Rough figures, taken from calculations and perturbed at random.

Approximate r2SCAN (Ansatz, on VASP's structure) predicts the impurity segregation energy from the bulk for sample 15 of the Si/amorphous Ti0.50Si0.50 junction with Si replaced by Ga at site 7 of the film (neighbour shell of 7 Ti and 1 Si) to be -0.6 eV.
Property: valence band offset E_v(Si0.5Ge0.5) − E_v(Si0.8125Ge0.15625Sn0.03125); system: Si0.5Ge0.5/Si0.8125Ge0.15625Sn0.03125 on Si0.5Ge0.5(110); approximate HSE06+SOC value: 0.1 eV.
Checked the approximate r2SCAN+rVV10 with HSE06 band edges valence band offset E_v(Ba2ZrO4) − E_v(LaYO3) for I4/mmm Ba2ZrO4(001) on Pnma LaYO3(100) and got about 0.11 eV.
Turning to Al on Hf's site next to a vacancy of O in HfO2 (Pca21), the approximate HSE06 hybrid DFT E_b (neutral defects, energy released on pairing) amounts to about 3.6 eV.
Turning to substitutional Sc on the Al, Ga or In site at the In0.5Al0.5P/In0.5Ga0.5P(001) heterointerface (1.55 × 10¹⁴ atoms per square centimeter), the approximate r2SCAN meta-GGA E(solute at interface) − E(solute in bulk In0.5Ga0.5P) amounts to about 0.0 eV.
In the case of the (F_O–N_O) defect complex in zircon (ZrSiO4), the relative energy of the most stable configuration found at 4.16 Å separation (q = 0, closest pair set to zero) from approximate r2SCAN meta-GGA is about 0.54 eV.
The table lists the approximate dielectric-dependent hybrid+SOC valence band offset E_v(β-Al0.5In0.5GaO3) − E_v(β-Al0.5In0.25Ga1.25O3) for the junction between β-AlxIn1−xGaO3 (x = 0.5) and β-Al0.5In0.25Ga1.25O3, pseudomorphic on β-Ga2O3(001) (remark: this method failed a lab check: barrier for holes) as -0.04 eV.
The metastable (2+/+) level relative to the valence band maximum that approximate HSE06 hybrid DFT assigns to the (C_N–Fe_Ga) defect complex in GaN is about 0.30 eV.
Checked the approximate r2SCAN meta-GGA (0 1 0) in-plane migration barrier (upper bound) for Si interstitial migration in polar orthorhombic HfO2 (neutral) and got 1.57 eV.
Within approximate r2SCAN with hybrid band edges, the hole tunneling barrier for a-Y0.9Er0.1O1.5 in contact with 4H-SiC (remark: a learned potential made the glass; 4f levels left out) comes to 2.16 eV.
In this work, the E(solute at interface) − E(solute in bulk Al0.25Ga0.75As) for Sb substituting for As at the Al0.25Ga0.75As/GaAs(001) heterointerface (0.78 × 10¹⁴ atoms per square centimeter) at the approximate r2SCAN meta-GGA level is -0.05 eV.
This section concerns a PtSSe/HfS2 heterobilayer, whose conduction band offset E_c(PtSSe) − E_c(HfS2) in approximate r2SCAN+rVV10 with HSE06 band edges is about 0.88 eV.
In approximate HSE06 hybrid DFT, the (0/-) level's depth below the conduction band minimum associated with the (Be_Ga–Ca_Ga) defect complex in β-Ga2O3 (C2/m, #12) is about 2.88 eV.
